Q: What does ML-r2SCAN+rVV10 give for the NiAl(110)/ML Bi<sub>2</sub>Te<sub>3</sub> contact?
A: The W<sub>ad</sub> (unrelaxed) is 1.00 J/m².